Values estimated by a neural network for real and hypothetical materials (not calculations)

compound	space group	functional	result
Zn2Mg3AsO8(02-21) surface	C2/m	ML-r2SCAN meta-GGA	E_surf 1.12 J/m2
PbTiO3	Pm-3m	an ML model of an optimally tuned hybrid with spin-orbit coupling	estimated band gap Eg 2.59 eV